Surrogate-model predictions

cubic LaS(100)/rhombohedral Ni$_{3}$S$_{2}$(10$\bar{1}$1) was studied in estimated r2SCAN+rVV10, where its work of separation equals 2.07 J/m².

Sr(001) deposited on Sc$_{2}$Si$_{2}$O$_{7}$(110) was studied in estimated r2SCAN+rVV10 (remark: this method failed a lab check: a work of adhesion's change between two substrates), where its work of separation equals 0.71 J/m².

Pm-3m MgPd(111) on Fm-3m InTe(111) was studied in estimated r2SCAN+rVV10, where its work of separation equals 2.35 J/m².

Au(001) deposited on Re-terminated ReB$_{2}$(0001) was studied in estimated r2SCAN+rVV10 (remark: this method has passed no lab check, and failed one on pairs that react), where its work of separation equals 3.59 J/m².

rhombohedral NdAlO$_{3}$(10$\bar{1}$1)/hexagonal K$_{3}$Bi(0001) was studied in estimated r2SCAN+rVV10, where its work of separation equals 0.8 J/m².

Within estimated r2SCAN+rVV10, hexagonal YSi$_{2}$(11$\bar{2}$0)/α-GaGeTe(0001) (remark: this method failed a lab check: work of separation) is found to have a work of separation of 0.52 J/m².

Within estimated r2SCAN+rVV10, Pm-3n W(110) on P4/nmm PbBrF(001) (remark: this method failed a lab check: work of separation) is found to have a work of separation of 0.89 J/m².

Within estimated r2SCAN+rVV10, Sr(111) deposited on ZrC(001) (remark: this method has passed no lab check, and failed one on pairs that react) is found to have a work of separation of 1.24 J/m².

tetragonal NbP(001)/HfO$_{2}$(001) (Pbca) was studied in estimated r2SCAN+rVV10 (remark: this method failed a lab check: work of separation), where its work of separation equals 2.36 J/m².

hexagonal Zr$_{5}$Si$_{3}$(10$\bar{1}$0)/cubic MgTe$_{2}$(110) was studied in estimated r2SCAN+rVV10 (remark: this method failed a lab check: work of separation), where its work of separation equals 2.36 J/m².

cubic ZrB$_{12}$(110)/face-centered cubic Au(100) was studied in estimated r2SCAN+rVV10, where its work of separation equals 2.85 J/m².

rhombohedral NiS(10$\bar{1}$1)/cubic YPd$_{3}$(100) was studied in estimated r2SCAN+rVV10, where its work of separation equals 2.68 J/m².

Within estimated r2SCAN+rVV10, cubic Pd$_{3}$Sn(111)/hexagonal Ti(10$\bar{1}$1) is found to have a work of separation of 3.96 J/m².

Within estimated r2SCAN+rVV10, P4/mmm BaNb4O6(001) on R-3m RbTbS2(0001) (remark: this method failed a lab check: work of separation) is found to have a work of separation of 0.34 J/m².

face-centered cubic Al(111)/cubic Mo$_{3}$Ga(100) was studied in estimated r2SCAN+rVV10, where its work of separation equals 4.11 J/m².

R-3m LiPb(01-12) on Pnma ThS2(011) was studied in estimated r2SCAN+rVV10 (remark: this method failed a lab check: work of separation), where its work of separation equals 0.75 J/m².

I41/amd Mo2N(101) on Fd-3m LuRh2(110) was studied in estimated r2SCAN+rVV10, where its work of separation equals 4.69 J/m².

Within estimated r2SCAN+rVV10, Pm-3n V3Ge(110) on Pnnm CuSe2(001) is found to have a work of separation of 4.74 J/m².

rhombohedral CaGa$_{2}$As$_{2}$(11$\bar{2}$0)/anti-K2NiF4-type Ca$_{4}$Bi$_{2}$O(001) was studied in estimated r2SCAN+rVV10, where its work of separation equals 0.6 J/m².

Within estimated r2SCAN+rVV10, hexagonal TaB$_{2}$(10$\bar{1}$2)/half-Heusler YNiSb(110) (remark: this method failed a lab check: work of separation) is found to have a work of separation of 3.17 J/m².

Within estimated r2SCAN+rVV10, tetragonal TaP(103)/SiO$_{2}$(100) (I$\bar{4}$2d) (remark: this method failed a lab check: work of separation) is found to have a work of separation of 1.73 J/m².

Within estimated r2SCAN+rVV10, Mo(110) deposited on C49-type TiSi$_{2}$(010) (remark: this method has passed no lab check, and failed one on pairs that react) is found to have a work of separation of 4.37 J/m².

Within estimated r2SCAN+rVV10, P63/mmc Ti3SiC2(10-12) on P6/mmm VB2(10-12) is found to have a work of separation of 4.29 J/m².

Within estimated r2SCAN+rVV10, cubic Sc$_{3}$InN(110)/orthorhombic Pd$_{3}$S(001) is found to have a work of separation of 3.9 J/m².